Estimates only: a machine-learned model predicted what each named method would give, and no value below is a calculation or measurement. Some random noise has been added.

Checked the ML-predicted DFT (r2SCAN) best-site segregation energy (interface minus semiconductor interior) for NiP (relaxed from COD 1537574) on Si(110) with the cobalt interstitial at the interface (remark: an idealized interface) and got -1.7 eV.
ML-predicted DFT (r2SCAN) puts the interface segregation energy (referenced to the dopant inside the semiconductor, negative if the best interface site attracts it) for beryllium on a host lattice site at the boundary between Si(111) and a film of Zr$_{2}$Si (remark: an idealized interface) at -1.49 eV.
Using ML-predicted DFT (r2SCAN), we find that the bulk-to-interface segregation energy for the amorphous Dy$_{0.9}$Si$_{0.1}$O$_{1.55}$/SiGe(100) interface with the Te_Si substitutional defect (remark: an idealized interface; a learned potential made the glass) is -0.9 eV.
Applied to magnesium on the Si sublattice sitting between the amorphous SnO$_{2}$ film and the Si(100) surface (remark: an idealized interface; a learned potential made the glass), ML-predicted DFT (r2SCAN) gives the dopant segregation energy (best interface site relative to the semiconductor interior, negative if the interface is preferred) as -3.81 eV.
The dopant segregation energy (best interface site relative to the semiconductor interior, negative if the interface is preferred) that ML-predicted DFT (r2SCAN) assigns to a single silver interstitial at the interface of Si(100) with an overlayer of amorphous Hf$_{0.6}$Mg$_{0.4}$O$_{1.6}$ (remark: an idealized interface; a learned potential made the glass) is -1.1 eV.
The entry for an interstitial tantalum atom at the interface that SiGe(100) forms with Sr (fcc) (remark: an idealized interface) records the ML-predicted DFT (r2SCAN) interface segregation energy as about -1.75 eV.
Within the ML-predicted DFT (r2SCAN) approximation, the segregation energy (final minus initial energy as the dopant leaves the semiconductor interior for the best interface site) for an interstitial carbon atom at the plane of contact between Tl and Ge(110) (remark: an idealized interface) takes the value -0.73 eV.
The ML-predicted DFT (r2SCAN) prediction for the segregation energy (best interface site versus semiconductor bulk, negative values favour pile-up) of boron at an interstitial site at the boundary between Si(110) and a film of TaB (relaxed from COD 2310099) (remark: an idealized interface) is -3.75 eV.
The ML-predicted DFT (r2SCAN) prediction for the best-site segregation energy of silver at an interstitial site located at the Si(111)/ErAu boundary (remark: an idealized interface) is -1.9 eV.
With the ML-predicted DFT (r2SCAN) functional, the segregation energy (negative when the best interface site is more stable than a site inside the semiconductor) for substitutional germanium at the Si(100) face beneath a layer of amorphous Ga$_{0.9}$Al$_{0.1}$O$_{1.5}$ (remark: an idealized interface; a learned potential made the glass) works out to 0.0 eV.
